Estimated by a model fitted to DFT

silicon, Ag on Si's site next to Pt on Si's site by estimated HSE06 -> binding energy for E_F pinned at the conduction band's bottom 1.39 eV
bixbyite In2O3, complex of F at an O site and a Mn atom occupying an In site by ML-HSE06 -> energy gain upon F_O(+1) + Mn_In(+1) → F_O–Mn_In(+2) -0.37 eV
zinc-blende GaAs (F-43m), Nb at a site normally held by Ga adjacent to the Ga vacancy by ML-estimated HSE06 -> complex binding energy, Nb_Ga(+2) + v_Ga(-1) → Nb_Ga–v_Ga(+1) 0.93 eV
monoclinic HfO2, complex of a single Be interstitial and Y at a site normally held by Hf at nearest-neighbour separation by ML-predicted HSE06 -> binding energy with the Fermi level at mid-gap 0.66 eV
HfZrO4 (Pc), vacant Zr site directly beside La on the Hf sublattice, an ordered alloy by estimated HSE06 -> energy released by the reaction La_Hf(-1) + v_Zr(0) → La_Hf–v_Zr(-1) 1 eV
monoclinic ZrO2, Y-on-Zr substitution directly beside Zr occupying one O site by ML-predicted HSE06 -> binding energy for Y_Zr(-1) + Zr_O(+6) → Y_Zr–Zr_O(+5) 1.58 eV
alpha-Al2O3 (R-3c), complex of Se substituting for O and Ti on the Al site by estimated HSE06 -> binding energy (positive if they attract) (Se_O(0) + Ti_Al(-1) → Se_O–Ti_Al(-1)) 0.41 eV
CaF2 (Fm-3m), one Sc atom in place of a host Ca atom next to Ga on the Ca sublattice by ML-estimated HSE06 -> charge-neutral pair binding energy 1.9 eV
rhombohedral LaAlO3, nearest-neighbour pair of Be at a site normally held by La and Mo on the La sublattice by surrogate HSE06 -> binding energy for all-neutral constituents 3.3 eV
bulk hexagonal BN, interstitial Cr adjacent to interstitial Be by ML-predicted HSE06 -> complex binding energy with E_F at mid-gap 0.46 eV
wurtzite GaN (P63mc), As substituting for N paired with Hf at a Ga site by estimated HSE06 -> pair binding energy (As_N(0) + Hf_Ga(+1) → As_N–Hf_Ga(+1)) -0.17 eV
low quartz (SiO2), O-on-Si substitution next to one P atom in place of a host Si atom by estimated HSE06 -> energy gain upon O_Si(-2) + P_Si(-1) → O_Si–P_Si(-3) 0.33 eV
C (Fd-3m), As_C substitution next to an O interstitial by estimated HSE06 -> binding energy (positive if they attract) (between neutral defects) 0.69 eV
zinc-blende InP, C on In's site next to S on P's site by ML-HSE06 -> complex binding energy for total charge +2 -0.12 eV
InGaZnO4 (P2/m), Ba_Ga substitutional defect with P at a site normally held by In as its nearest neighbour, an ordered alloy by surrogate HSE06 -> energy released by the reaction Ba_Ga(0) + P_In(+2) → Ba_Ga–P_In(+2) 0.79 eV
α-quartz GeO2, interstitial iron beside gallium in place of one germanium atom by ML-HSE06 -> E_B (neutral) 3.69 eV
2H-WSe2, nearest-neighbour configuration of one N atom in an interstitial position and an interstitial F atom by ML-HSE06 -> energy released by the reaction F_i(-1) + N_i(+2) → F_i–N_i(+1) 1.14 eV
zinc-blende ZnS, substitutional F on the S site adjacent to one Cl atom in place of a host S atom by estimated HSE06 -> equilibrium binding energy at the conduction band's bottom 0.81 eV
wurtzite AlN (P63mc), C_Al substitution next to hafnium on the aluminum site by surrogate HSE06 -> binding energy (positive if they attract) (C_Al(0) + Hf_Al(+1) → C_Al–Hf_Al(+1)) 0.97 eV
3C-SiC, B_C-Li_i complex by ML-HSE06 -> binding energy (positive if they attract) (B_C(-1) + Li_i(+1) → B_C–Li_i(0)) 0.93 eV
β-Ga2O3, substitutional Al on the Ga site and an interstitial Fe atom side by side by ML-estimated HSE06 -> pair binding energy for a Fermi level at the host's own trapped hole's level 0 eV
zinc-blende CdTe, single Si atom replacing Cd paired with a single Cr interstitial at nearest-neighbour distance by estimated HSE06 -> complex binding energy, Si_Cd(+2) + Cr_i(0) + e⁻ → Si_Cd–Cr_i(+1) 0.5 eV
germanium, nearest-neighbour configuration of one Ni atom in an interstitial position and a single Si atom replacing Ge by ML-estimated HSE06 -> neutral binding energy 0.1 eV
2H-MoS2 (P63/mmc), complex of the Nb_Mo substitutional defect and Nb on the Mo sublattice at nearest-neighbour separation by ML-predicted HSE06 -> binding energy (positive if they attract) (Nb_Mo(-1) + Nb_Mo(-1) → Nb_Mo–Nb_Mo(-2)) -0.53 eV
β-Si3N4, Mn on Si's site next to interstitial O by estimated HSE06 -> defect-pair binding energy for Mn_Si(0) + O_i(0) → Mn_Si–O_i(0) 0.93 eV
rutile SnO2, nearest-neighbor pair of gallium on the tin site and calcium in place of one tin atom by ML-estimated HSE06 -> pair binding energy at total charge -3 -0.7 eV
wurtzite ZnO, Ge at a Zn site next to Sr at a Zn site by estimated HSE06 -> complex binding energy, Ge_Zn(+1) + Sr_Zn(0) → Ge_Zn–Sr_Zn(+1) 0.09 eV